Crystal & Theory & Remark & E [GPa] \\
\hline
a-Ge$_{16}$S$_{46}$Sn$_{38}$ & ML-r²SCAN+rVV10 & a learned potential made the glass & 32 \\
amorphous B$_9$Co$_{24}$Fe$_{59}$Si$_8$ alloy & ML-r2SCAN & a learned potential made the glass; the modulus is about 15% above a fully relaxed glass's & 160 \\
a-Hf$_{0.52}$Zr$_{0.37}$Ge$_{0.11}$O$_2$ & ML-r²SCAN+rVV10 & a learned potential made the glass & 137 \\
a-As$_2$Ge$_{11}$Se$_{80}$Zn$_7$ & ML-r²SCAN+rVV10 & a learned potential made the glass & 15 \\
a-Al$_{0.45}$K$_{0.26}$Si$_{0.18}$Bi$_{0.11}$O$_{1.33}$ & ML-r²SCAN+rVV10 & a learned potential made the glass & 55 \\
amorphous Zn63Ta37 oxide & ML-r²SCAN+rVV10 & a learned potential made the glass & 92 \\
a-Ta$_{0.39}$Ti$_{0.35}$Ge$_{0.26}$O$_{2.195}$ & ML-r²SCAN+rVV10 & a learned potential made the glass & 86 \\
a-Si-N (20 at.% N, balance Si, density 2.833 g/cm³) & ML-r²SCAN+rVV10 & a learned potential made the glass & 166 \\
a-YO$_x$N$_y$ (N/(N+O) = 0.28) & ML-r²SCAN+rVV10 & a learned potential made the glass & 105 \\
a-B$_{40}$Mo$_{39}$Ni$_{21}$ & ML-r2SCAN & a learned potential made the glass; the modulus is about 15% above a fully relaxed glass's & 244 \\
a-Sb$_6$Se$_{63}$Si$_{13}$Ta$_{18}$ & ML-r²SCAN+rVV10 & a learned potential made the glass & 24 \\
amorphous B77Mo23 oxynitride with 36% N & ML-r²SCAN+rVV10 & a learned potential made the glass & 77 \\
a-In$_{0.53}$Ga$_{0.34}$Si$_{0.13}$O$_{1.565}$ & ML-r²SCAN+rVV10 & a learned potential made the glass & 103 \\
amorphous Sb46Si30Zn20Ga4 oxide & ML-r²SCAN+rVV10 & a learned potential made the glass & 73 \\
a-As$_{31}$Ge$_{12}$In$_{31}$S$_{26}$ & ML-r²SCAN+rVV10 & a learned potential made the glass & 45 \\
amorphous Hf74Zr26 oxynitride with 50% N & ML-r²SCAN+rVV10 & a learned potential made the glass & 162 \\
amorphous Co26Te38Se36 & ML-r²SCAN+rVV10 & a learned potential made the glass & 29 \\
a-P$_{0.7}$H$_{0.3}$ (density 2.182 g/cm³) & ML-r²SCAN+rVV10 & a learned potential made the glass & 63 \\
amorphous Ni$_{56}$P$_9$W$_{35}$ alloy & ML-r2SCAN & a learned potential made the glass; the modulus is about 15% above a fully relaxed glass's & 174 \\
amorphous Y62Si23Hf10Zr5 oxide & ML-r²SCAN+rVV10 & a learned potential made the glass & 110 \\
a-Al$_{0.64}$Si$_{0.36}$O$_x$N$_y$ (N/(N+O) = 0.77) & ML-r²SCAN+rVV10 & a learned potential made the glass & 223 \\
a-Al$_{0.71}$La$_{0.15}$Ba$_{0.14}$O$_x$N$_y$ (N/(N+O) = 0.5) & ML-r²SCAN+rVV10 & a learned potential made the glass & 117 \\
amorphous Fe$_{32}$Si$_{25}$Y$_{43}$ alloy & ML-r2SCAN & a learned potential made the glass; the modulus is about 15% above a fully relaxed glass's & 73 \\
amorphous B61H28W11 at 2.139 g/cm³ & ML-r²SCAN+rVV10 & a learned potential made the glass & 237 \\
amorphous Fe$_{69}$P$_{17}$Zr$_{14}$ alloy & ML-r2SCAN & a learned potential made the glass; the modulus is about 15% above a fully relaxed glass's & 137 \\
amorphous Al35Si32Ta17Fe16 oxynitride with 32% N & ML-r²SCAN+rVV10 & a learned potential made the glass & 138 \\
amorphous Al$_{17}$Ir$_{21}$W$_{62}$ alloy & ML-r2SCAN & a learned potential made the glass; the modulus is about 15% above a fully relaxed glass's & 213 \\
a-Ta$_{0.37}$Ba$_{0.29}$B$_{0.21}$La$_{0.13}$O$_{1.725}$ & ML-r²SCAN+rVV10 & a learned potential made the glass & 58 \\
a-Si$_{0.46}$B$_{0.41}$Al$_{0.13}$O$_{1.73}$ & ML-r²SCAN+rVV10 & a learned potential made the glass & 49 \\
amorphous Fe46Ca40Al14 oxide & ML-r²SCAN+rVV10 & a learned potential made the glass & 84 \\
a-Si$_{0.56}$Mg$_{0.44}$O$_{1.56}$ & ML-r²SCAN+rVV10 & a learned potential made the glass & 90 \\
a-As$_{49}$Se$_{39}$Te$_{12}$ & ML-r²SCAN+rVV10 & a learned potential made the glass & 17 \\